These calculated values have been blurred a little, so none is exact.

Approximate r²SCAN puts the (0/+1) level relative to the valence band maximum for the boron-vacancy pair (B<sub>Ga</sub>–V<sub>Ga</sub>) in wurtzite gallium nitride (remark: B_Ga–v_Ga can rearrange into a lower defect) at 0.27 eV.
For the carbon-chlorine pair (C<sub>O</sub>–Cl<sub>O</sub>) in monoclinic gallium oxide (remark: C_O–Cl_O(+5) may not be converged; the host may rearrange around C_O–Cl_O(+5)), the (+1/+5) level relative to the valence band maximum expected from approximate r²SCAN is 1.03 eV.
Property: (0/+1) level relative to the valence band maximum; system: Mg on Hf's site next to Sn on Hf's site in monoclinic HfO2 (P21/c) (remark: the host may rearrange around Mg_Hf–Sn_Hf(+1); a lower state of Mg_Hf–Sn_Hf(+1) may be missing); approximate PBE0 value: about 0.91 eV.
For the (0/+1) level relative to the valence band maximum for the manganese-tin pair (Mn<sub>Ga</sub>–Sn<sub>Ga</sub>) in wurtzite gallium nitride (P6<sub>3</sub>mc), the approximate HSE value is about 1.0 eV.
In the case of the boron-gallium pair (B<sub>Mg</sub>–Ga<sub>Mg</sub>) in periclase (magnesium oxide) (remark: B_Mg–Ga_Mg(-2) has rearranged away from the named sites), the (-2/0) level relative to the valence band maximum from approximate PBE0 is about 6.13 eV.
For the (0/+1) level relative to the valence band maximum of Cu on Zn's site next to Ga on Zn's site in wurtzite ZnO (P63mc), approximate HSE yields about 2.3 eV.
In this work, the (0/+2) level relative to the valence band maximum for F on O's site next to interstitial H in β-Ga2O3 (C2/m) at the approximate r²SCAN level is about 2.9 eV.
Estimated (-1/0) level relative to the valence band maximum for the hafnium-zirconium pair (Hf<sub>La</sub>–Zr<sub>La</sub>) in hexagonal lanthanum oxide (remark: a level of Hf_La–Zr_La(-1) may be missing) (approximate PBE0): about 5.29 eV.
For reference, the approximate HSE (-2/0) level relative to the valence band maximum for C on Si's site next to Ge on Si's site in alpha-quartz SiO2 (P3221) (remark: the host may rearrange around C_Si–Ge_Si(-2)) is about 6.6 eV.
For an aluminum-vacancy complex (Al<sub>C</sub>–V<sub>C</sub>) in cubic diamond (carbon) (remark: Al_C–v_C(-3) may not be converged), the (-3/-2) level relative to the valence band maximum expected from approximate r²SCAN is about 3.5 eV.
For F on O's site in wurtzite BeO (P63mc) (remark: some electrons of F_O(-3) may be the host's own), the (-3/-1) level relative to the valence band maximum at the approximate r²SCAN level of theory is about 8.5 eV.
This section concerns C on O's site in α-Al2O3 (R-3c) (remark: C_O(+6) may not be converged; C_O(+4) may not be converged), whose (+4/+6) level relative to the valence band maximum in approximate HSE is about 1.16 eV.
This section concerns the nitrogen-fluorine pair (N<sub>O</sub>–F<sub>i</sub>) in IGZO (InGaZnO<sub>4</sub>) (P2/m, ordered alloy) (remark: N_O–F_i(0) can rearrange into a lower defect; the host may rearrange around N_O–F_i(0); N_O–F_i can rearrange into a lower defect), whose (-1/0) level relative to the valence band maximum in approximate r²SCAN is about 1.23 eV.
Question: For the oxygen-silicon pair (O<sub>N</sub>–Si<sub>B</sub>) in h-boron nitride (remark: O_N–Si_B(-2) may not be converged), what is the (-2/0) level relative to the valence band maximum in approximate r²SCAN? Answer: about 4.61 eV.
The short answer is that the approximate HSE (0/+1) level relative to the valence band maximum for the vacancy-hydrogen pair (V<sub>Ga</sub>–H<sub>i</sub>) in alpha-gallium nitride is 1.34 eV.
At the approximate HSE level, the (-2/-1) level relative to the valence band maximum for the oxygen-vacancy pair (O<sub>N</sub>–V<sub>Si</sub>) in sinoite (disilicon dinitride oxide) (remark: O_N–v_Si can rearrange into a lower defect) is about 3.2 eV.
